These calculated values have been blurred a little, so none is exact

crystal & space group & case & functional & remark & result \\
\hline
diamond cubic Si & Fd-3m & complex of interstitial H and Al on the Si sublattice at nearest-neighbour separation & approximate HSE06 & - & binding energy at E_F = the valence band's top 0.59 eV \\
wurtzite GaN & - & nearest-neighbor pair of P at a N site and a Ca_Ga substitution & approximate HSE06 & Ca_Ga–P_N can rearrange into a lower defect & charge-conserving binding energy for Ca_Ga(-1) + P_N(0) → Ca_Ga–P_N(-1) -0.53 eV \\
HfZrO4 & Pc & Al_Hf-La_Zr complex, an ordered alloy & approximate HSE06 & Al_Hf–La_Zr can rearrange into a lower defect & binding energy (positive if they attract) (Al_Hf(-1) + La_Zr(-1) → Al_Hf–La_Zr(-2)) 0.88 eV \\
monoclinic HfO2 & P21/c & Sr at a Hf site beside Ba substituting for Hf & approximate HSE06 & - & binding energy (positive if they attract) (Ba_Hf(-2) + Sr_Hf(-2) → Ba_Hf–Sr_Hf(-4)) -0.2 eV \\
m-ZrO2 & - & Cl on O's site next to Sr on Zr's site & approximate HSE06 & the host may rearrange around Cl_O(+3); the host may rearrange around Sr_Zr(0) & energy gain upon Cl_O(+3) + Sr_Zr(0) → Cl_O–Sr_Zr(+3) 1.2 eV \\
β-Ga2O3 & - & Hf occupying one Ga site directly beside a vacancy on the O sublattice & approximate HSE06 & - & E_B (neutral) -0.81 eV \\
4H-silicon carbide & - & vanadium dopant on a Si site next to a missing C atom & approximate HSE06 & - & pairing energy (positive means attraction) for vanadium_Si^{-} + v_C^{0} -> (vanadium_Si-v_C)^{-} 2.77 eV \\
sapphire (Al2O3) & - & 1NN complex of the Zn-on-Al substitution with the Mg-on-Al substitution & approximate HSE06 & - & fixed-charge binding energy for Mg_Al(-1) + Zn_Al(0) → Mg_Al–Zn_Al(-1) 0.4 eV \\